Estimates, from a fitted model

# ML-estimated band gap [eV]; ML-estimated mean atomic volume [Å³ per atom]; ML-estimated static dielectric constant; ML-estimated heat conductivity [W/(m K)]; ML-estimated formation enthalpy [eV/atom]
CsScSe$_{2}$ 2.38, 29.1, 13.5, 1.4, -1.84
LiPr$_{2}$MoO$_{6}$ 0.89, 12.35, 22.6, 2.1, -2.98
Zn$_{2}$GaKS$_{4}$ 3.53, 22.6, 8.6, 2.3, -1.13
Ho$_{2}$Si$_{0.15}$Ge$_{1.85}$O$_{7}$ 5.44, 12.55, 11.6, 3.1, -2.99
Fe$_{2}$O$_{2.8}$Se$_{0.2}$ 1.48, 10.56, 18.6, 4.1, -1.56
RbBa2Nb3O10 3.26, 15.05, 53, 1.6, -3.05
monoclinic Cs$_{0.8}$Rb$_{0.2}$BrO$_{3}$ [#11] 5.55, 20.3, 6.4, 0.8, -0.78
CsTeI$_{2}$Br 1.51, 42.7, 10.4, 0.31, -0.90